Machine-learning estimates, not calculations

With ML-r²SCAN+rVV10, we obtain for VB (111) [Cmcm] on a FeSn (20-21) [P6/mmm] substrate a work of separation (WoS) of 3.2 J/m^2.
Calculations on Zn (10-10) [P6_3/mmc] on a Mg2V2O7 (010) [P-1] substrate with ML-r²SCAN+rVV10 (remark: this method failed a lab check: work of separation) yield a work of separation (WoS) of 0.5 J/m^2.
With ML-r²SCAN+rVV10, we obtain for PtCoO2 (01-12) [R-3m] on a FePt (101) [P4/mmm] substrate a work of separation (WoS) of 2.6 J/m^2.
Calculations on MgPd (110) [Pm-3m] on a Ga2Se3 (010) [Cc] substrate with ML-r²SCAN+rVV10 (remark: this method failed a lab check: work of separation) yield a work of separation (WoS) of 1.4 J/m^2.
Calculations on PbTe (100) [Fm-3m] on a NaTmS2 (0001) [R-3m] substrate with ML-r²SCAN+rVV10 yield a work of separation (WoS) of 0.4 J/m^2.
With ML-r²SCAN+rVV10, we obtain for Fe (100) [Im-3m] on a TbZn (100) [Pm-3m] substrate a work of separation (WoS) of 3.2 J/m^2.
Calculations on NbRh3 (100) [Pm-3m] on a Sb2S3 (100) [Pnma] substrate with ML-r²SCAN+rVV10 (remark: this method failed a lab check: work of separation) yield a work of separation (WoS) of 2.1 J/m^2.
Calculations on Nb3Te (111) [Pm-3n] on a Ni3Si (111) [Pm-3m] substrate with ML-r²SCAN+rVV10 yield a work of separation (WoS) of 3.8 J/m^2.
With ML-r²SCAN+rVV10, we obtain for Lu (10-11) [P6_3/mmc] on a BaBiO3 (111) [C2/m] substrate (remark: this method failed a lab check: work of separation) a work of separation (WoS) of 5.4 J/m^2.
Calculations on ScB12 (110) [Fm-3m] on a TiC (100) [Fm-3m] substrate with ML-r²SCAN+rVV10 yield a work of separation (WoS) of 3.7 J/m^2.
With ML-r²SCAN+rVV10, we obtain for Nb2GaC (10-10) [P6_3/mmc] on a ZnSe (110) [F-43m] substrate (remark: this method failed a lab check: work of separation) a work of separation (WoS) of 0.9 J/m^2.
Calculations on Ta2C (01-11) [P-3m1] on a SiSe2 (100) [Ibam] substrate with ML-r²SCAN+rVV10 (remark: this method failed a lab check: work of separation) yield a work of separation (WoS) of 1.9 J/m^2.
With ML-r²SCAN+rVV10, we obtain for I4/m Ti5Te4(110) on P4/mmm BaNb7O9(001) a work of separation (WoS) of 0.5 J/m^2.
Calculations on MgF2 (110) [P4_2/mnm] on a LuPO4 (100) [I4_1/amd] substrate with ML-r²SCAN+rVV10 yield a work of separation (WoS) of 0.6 J/m^2.
Calculations on FeSi (110) [P2_13] on a SrHBr (001) [P4/nmm] substrate with ML-r²SCAN+rVV10 yield a work of separation (WoS) of 0.3 J/m^2.
Calculations on Cu3Au (111) [Pm-3m] on a Sr2TiO4 (001) [I4/mmm] substrate with ML-r²SCAN+rVV10 (remark: this method failed a lab check: work of separation) yield a work of separation (WoS) of 0.9 J/m^2.
With ML-r²SCAN+rVV10, we obtain for Ta2Se3 (10-1) [P2_1/m] on a PdAs2 (110) [Pa-3] substrate a work of separation (WoS) of 0.6 J/m^2.
With ML-r²SCAN+rVV10, we obtain for P6/mmm ThIr5(10-10) on I-42d AgAlSe2(110) (remark: this method failed a lab check: work of separation) a work of separation (WoS) of 2.5 J/m^2.
Calculations on the Pb (001)/MgGa2O4 (001) (spinel structure) interface with ML-r²SCAN+rVV10 (remark: this method failed a lab check: a work of adhesion's change between two substrates) yield an interfacial cleavage energy of 0.4 J/m^2.
Calculations on TbHg (100) [Pm-3m] on a Ti2C (100) [Fd-3m] substrate with ML-r²SCAN+rVV10 yield a work of separation (WoS) of 2.5 J/m^2.
Calculations on the Pd (111)/Ta3N5 (011) (pseudobrookite structure) interface with ML-r²SCAN+rVV10 (remark: this method failed its lab check) yield an interfacial cleavage energy of 1.8 J/m^2.
Calculations on MnPt (001) [P4/mmm] on a WB2 (0001) [P6_3/mmc] substrate with ML-r²SCAN+rVV10 yield a work of separation (WoS) of 4.7 J/m^2.
Calculations on the K (110)/MgGa2O4 (001) (spinel structure) interface with ML-r²SCAN+rVV10 (remark: this method failed a lab check: a work of adhesion's change between two substrates) yield an interfacial cleavage energy of 0.6 J/m^2.
Calculations on Pnma PtSi(100) on P6/mmm NbAu2(10-10) with ML-r²SCAN+rVV10 yield a work of separation (WoS) of 4.1 J/m^2.